Estimates, from a fitted model

ML-estimated bulk modulus [GPa]
zirconium titanium nitride Zr0.1Ti0.9N: 290
LiBrO3 (R3m): 29
Zr3AuSn2 intermetallic (P63/mmc): 120
CePt2Pb7: 65
Zr2.86N3.75O0.25: 210
Mn4Ni3Ge4: 100
scandium oxide Sc3O4: 200
cadmium gallium sulfide Cd3Ga2S6: 52
Co7C3: 240
lanthanum yttrium scandium oxide LaY0.94Sc0.06O3: 140
La3SmGdEr3O12: 150
hafnium yttrium oxide Hf0.94Y0.06O1.943: 190
copper indium niobium selenide CuIn0.99Nb0.01Se2: 56
B6S: 180
Al0.4Ga0.6PO4: 35
Rb12Ni7 intermetallic: 9